Rough figures, taken from calculations and perturbed at random

Compound  System  Theory  Result
wurtzite ZnO  nearest-neighbour configuration of one F atom in place of a host O atom and substitutional Cu on the Zn site  approximate HSE06  binding energy (positive if they attract) (Cu_Zn(0) + F_O(+1) + e⁻ → Cu_Zn–F_O(0)) 0.43 eV
h-BN  C on the N sublattice immediately neighbouring O on the N sublattice  approximate HSE06  binding energy of the 0 complex 1.5 eV
Al2O3  diffusing Pt interstitials, q = 0, θ-phase  approximate HSE06  migration barrier (along [0 1 0]) 0.75 eV
orthorhombic Si2N2O  N_O-O_N pair  approximate HSE06  ε(0/-2) referenced to the valence band edge 4.72 eV